The following values are all machine-learning estimates of the named functional's results, rather than calculations or measurements. Some random noise has been added.

For a pair made of barium replacing nitrogen and an interstitial lithium atom in disilicon dinitride oxide (Si$_2$N$_2$O) (Cmc2$_1$), the ML-predicted HSE06 binding energy of the complex for neutral defects (energy cost of separating the pair) is about 3.08 eV.
In the ML-predicted HSE06 description of the carbon-nickel pair (C_i–Ni_Al) in AlAs, the binding energy (positive if they attract) (between neutral defects) is 1.5 eV.
With the ML-predicted HSE06 functional, the pairing energy (energy released on pairing) for neutral pair from neutral constituents for vanadium incorporated on the Ti sublattice paired with W incorporated on the Ti sublattice in tetragonal SrTiO3 works out to 2.40 eV.
System: the gold-arsenic pair (Au_i–As_O) in A-La2O3; functional: ML-predicted HSE06; binding energy E_b (neutral pair from neutral constituents, energy released on pairing): 1.30 eV.
For the binding energy E_b (energy cost of separating the pair) for neutral defects for the complex formed by As substituting for O and Ag substituting for Ce in ceria (CeO2) (Fm-3m), the ML-predicted HSE06 value is 3.6 eV.
